{"compound": "Hf2SiC", "space_group": "P63/mmc", "method": "ML-DFT (r2SCAN)", "enthalpy of formation [eV atom⁻¹]": -0.8}